Estimates for ideal, clean interfaces

At the ML-predicted r²SCAN+rVV10 level, P4/mmm MnAl(001) on I4/mmm La2BiO2(101) shows a separation work of 1.87 J m⁻².
At the ML-predicted r²SCAN+rVV10 level, orthorhombic AlGaN2(010) [wurtzite (10-10)] on a hexagonal BaAgSb(10-12) substrate shows a separation work of 1.38 J m⁻².